ML estimates for materials that may not exist.

an ML model of a dielectric-dependent hybrid + spin-orbit coupling run on β-Ga₂O₃/β-Al₀.₇₅In₀.₅Ga₀.₇₅O₃ heterostructure, strained to β-Al₀.₅Ga₁.₅O₃ (−201) (remark: this method failed a lab check) finished: valence band offset of β-Ga₂O₃ with respect to β-Al₀.₇₅In₀.₅Ga₀.₇₅O₃ = -0.34 eV